Machine-learned estimates follow: all values approximate what the named method would give, and none is a calculation or measurement. Some random noise has been added.

Q: What is the ML-predicted r2SCAN work of separation for the interface between Sn (100) and polar orthorhombic hafnia-structured ZrO₂ (110) containing N at an areal density of 3.6 nm^-2 (remark: not checked against measurements)? A: about 1.0 J m⁻².
The ML-predicted r2SCAN prediction for the relaxed separation work (lower of the values for leaving the impurity on the film or on the substrate) of Rh (111) deposited over 13.5 Ti atoms per square nanometre on α-silicon nitride-structured Si₃N₄ (0001) (remark: not checked against measurements) is 3.1 J m⁻².
Result for an overlayer of Sr (001) on Ti-ended TiB₂ (0001) with 9.9e14 atoms/cm² of H at the buried interface (remark: this method has passed no lab check, and failed one on pairs that react), ML-predicted r2SCAN+rVV10 level, work of separation (relaxed, with the impurity staying on whichever surface gives the lower energy): 1.22 J m⁻².
With the ML-predicted r2SCAN functional, the work of adhesion (energy per area to part the interface into relaxed surfaces, leaving the impurity where the energy is lower) for the Cd (0001)-on-B-ended Ta₂B (001) interface carrying an amount of C equivalent to 0.23 ML (remark: not checked against measurements) works out to 1.08 J m⁻².
Property: relaxed adhesion energy (work per area to split the interface, minimized over which surface keeps the impurity); system: the Sn (100)/W-ended W₂B (001) stack with 1.4e15 S atoms per square centimetre between the layers (remark: not checked against measurements); ML-predicted r2SCAN value: about 0.3 J m⁻².
Here the work of separation (relaxed separated slabs minus the joined interface, per unit area, with the impurity on its preferred side) for CuPd (110)/RuO₂ (100) with Cr at a coverage of 2/3 ML between film and substrate (remark: this method has passed no lab check, and failed one on pairs that react) is given by ML-predicted r2SCAN+rVV10 as about 2.65 J m⁻².
The relaxed work of separation for the Ru (0001)/ZrC (110) stack with 0.80 ML of Zr between the layers (remark: this method has passed no lab check, and failed one on pairs that react), according to ML-predicted r2SCAN+rVV10, is 4.6 J m⁻².
With the ML-predicted r2SCAN+rVV10 functional, the relaxed separation energy per unit area for an interface holding 1/2 ML of H between Mg (0001) and W-ended W₂B (001) (remark: this method has passed no lab check, and failed one on pairs that react) works out to about 2.40 J m⁻².
With ML-predicted r2SCAN, the relaxed separation energy per unit area for N-ended tungsten carbide-structured TaN (101̄2) coated with NiAl (110), with 8.0e14 atoms/cm² of S at the boundary (remark: not checked against measurements) is 0.6 J m⁻².
ML-predicted r2SCAN separation energy per unit area (after relaxation, impurity kept on the side that minimizes the energy) for LiNbO₃ (112̄0) covered first with H at a coverage of 3/4 ML and then with Rh (111) (remark: not checked against measurements): 0.11 J m⁻².
